Estimated by a model fitted to DFT

* elemental silicon-I, complex of a substitutional F atom and a substitutional S atom: ML-predicted HSE06 hybrid DFT complex binding energy (neutral defects, positive = bound) 2.97 eV
* monoclinic HfO2 (P21/c), K on Hf's site next to interstitial F: ML-estimated HSE06 hybrid DFT complex binding energy (Fermi energy at the conduction band edge, positive = bound) 0.29 eV